At the ML-DFT (r2SCAN) level, the Cr-Pd-Zr compound CrPd₅Zr₄ (space group P4/mmm, #123) shows a CIELAB lightness L* of 77.